compound, space group, system, functional, remark, result
KLiZn2As2, P-3m1, "Zn vacancy, in the growth that favours it most", ML-r2SCAN+rVV10 with HSE06 band edges, further charges may be stable, defect formation energy E^f for a mid-gap Fermi level 0.3 eV
InGe2S, P-3m1, vanadium atom occupying a Ge lattice site, "an ML model of the study of a defect (r2SCAN+rVV10, against HSE06's band edges)", further charges may be stable, defect formation energy at mid-gap under the most favorable growth conditions 2.0 eV
BeZnSi2As4, I-4, "Te atom occupying an As lattice site, in the growth that favours it most", ML-r2SCAN with HSE06 band edges, further charges may be stable, defect formation energy E^f for a mid-gap Fermi level 1.0 eV
Zn4GaAlAs2Se4, P2, H interstitial, "an ML model of the study of a defect (r2SCAN, against HSE06's band edges)", further charges may be stable, defect formation energy at mid-gap under the most favorable growth conditions 1.9 eV
SnSe, Pnma, "As atom occupying a Se lattice site, in the growth that favours it most", ML-r2SCAN+rVV10 with HSE06 band edges, further charges may be stable, defect formation energy E^f for a mid-gap Fermi level 0.4 eV
ZnGaAsS, R3m, Si atom occupying an As lattice site, "an ML model of the study of a defect (r2SCAN, against HSE06's band edges)", further charges may be stable, defect formation energy at mid-gap under the most favorable growth conditions 0.5 eV
CuMg2InSe4, I-42m, "Ni atom occupying an In lattice site, in the growth that favours it most", ML-r2SCAN with HSE06 band edges, further charges may be stable, defect formation energy E^f for a mid-gap Fermi level 0.8 eV
SiO, C2, Cd interstitial, "an ML model of the study of a defect (r2SCAN, against HSE06's band edges)", further charges may be stable, defect formation energy at mid-gap under the most favorable growth conditions 2.6 eV
Sr3Ca3Se2S4, P-3m1, "N on S's site, in the growth that favours it most", ML-r2SCAN with HSE06 band edges, further charges may be stable, defect formation energy E^f for a mid-gap Fermi level 1.5 eV
Cd3Te2Se, Cc, P on Se's site, "an ML model of the study of a defect (r2SCAN+rVV10, against HSE06's band edges)", further charges may be stable, defect formation energy at mid-gap under the most favorable growth conditions 0.6 eV
Mg3ZnSb2N6, P21, "interstitial S, in the growth that favours it most", ML-r2SCAN with HSE06 band edges, further charges may be stable, defect formation energy E^f for a mid-gap Fermi level 4.5 eV
Al2CS, I-42d, Si atom occupying an Al lattice site, "an ML model of the study of a defect (r2SCAN, against HSE06's band edges, with one trapped carrier's self-interaction removed)", further charges may be stable, defect formation energy at mid-gap under the most favorable growth conditions 0.3 eV